Estimated by a model fitted to DFT

When the nearest-neighbour configuration of one Mg atom in place of a host C atom and the N_Si substitutional defect in 4H-SiC is calculated with estimated HSE06, the binding energy of the +2 complex is 2.28 eV.